Estimates, from a fitted model

Columns: ML-estimated bulk modulus K [GPa]; ML-estimated atomic volume Ω [Å³]; ML-estimated room-temperature thermal conductivity [W/(m K)]; ML-estimated melting point [kelvin]; ML-estimated linear thermal expansion coefficient [10⁻⁶/K]
ErCrGe4: 100 17.56 5.4 1227 14
Sr₃GeI₂: 25 38.0 0.91 1394 23
Zr₀.₀₁Ti₀.₉₉O₂: 210 10.64 6.6 2076 7.0
Y3Zn2Sb3O14: 170 12.09 2.51 1872 9
Ir₈Ge: 340 14.21 16.8 2165 7.2
SbKO₂: 28 19.14 2.01 939 24
MgFeAsNb₃F₁₆: 41 14.99 1.09 901 14
CaMgAsF: 59 19.09 3.58 1603 17
Y2Se3: 55 27.8 2.59 1883 10
AgAlH8N2F6: 29 9.00 1.14 490 26
LiFe₂P₂: 90 12.87 8.0 1421 15
RbCrO₂: 130 13.10 3.66 1847 12
As₁₀Te₃: 44 24.2 1.30 766 16
Lu₂Ge₃N₆ (#167): 170 12.89 9.4 2005 4.4
HoPdSn₂ (#63): 90 22.1 17.0 1448 14
CdTe₃In₂Sb₂Se₄: 29 29.7 0.449 877 14
Na₂Sr₂Te₃: 27 34.0 1.39 1357 22
Al3TlP9H5O31: 49 11.20 2.17 939 11
Im-3m Nb0.34Mo0.66: 240 16.42 99 2627 5.9
Ta₂SnC: 200 15.37 30.8 2332 8
NaYb(SiO₃)₂: 100 12.12 5.1 1834 8
V₀.₉W₀.₁Sb₂: 90 20.5 2.59 1301 13
Ba₂CO₄: 60 16.66 2.08 1633 18
ZrInTiN (#194): 160 15.64 19.4 2055 9
Pt₄B₅: 250 10.55 21.2 1443 8
Mg₀.₆₁Ni₀.₃₉O: 170 9.24 13.8 2409 11
LiMn: 37 16.13 20.3 903 30
Mg₂Ge₀.₉₄Ga₀.₀₆: 53 21.6 4.29 1306 15
Cu₇FeN₄: 130 11.59 4.23 1165 12
ErZnCu: 79 18.63 23.1 1132 15
NbTaZn: 180 16.72 20.1 1853 8
Ta₀.₂BW₀.₈: 340 10.37 37.5 3095 6.0